Estimates, from a fitted model

For each compound: ML-estimated elastic stiffness c_33 [gigapascals]; ML-estimated thermal conductivity k [W/(cm K)]; ML-estimated formation enthalpy [eV/atom]; ML-estimated rigidity [GPa]
Ta$_{0.99}$V$_{0.01}$As = 281 0.094 -0.59 100
CsAsS4 = 23.7 0.0106 -0.57 6.9
Mg$_2$Ta$_2$O$_7$ = 285 0.0227 -3.09 79
Ca$_3$Tl$_3$Te$_3$AsS$_3$ = 64 0.00482 -1.07 17.5
Cr4Fe2GeB2O12 = 278 0.0342 -2.20 79
DySeZr = 161 0.104 -1.37 44.5
CeRe2Si2 = 260 0.055 -0.60 81
SnC = 244 1.61 0.49 97
LiAl3 (I4/mmm) = 120 1.18 -0.12 35.5
Zn$_{0.0264}$Mg$_{0.0176}$Hf$_{0.044}$Al$_{0.912}$N = 342 0.145 -1.61 112
CoC6 (P6/mmm) = 273 0.53 0.29 114
Hf3P4 = 246 0.052 -1.25 74
CoCrO$_2$ = 401 0.101 -1.76 75
MgCa$_2$ = 40.0 0.66 -0.10 13.9
Sn$_{0.93}$Co$_{0.07}$O$_2$ = 419 0.375 -1.94 96
Zn$_2$Pd = 181 0.83 -0.45 37.2
CsAs$_3$ = 25.4 0.0098 -0.32 6.6
GaAs$_{0.4}$P$_{0.6}$O$_4$ = 105 0.0373 -2.21 26.4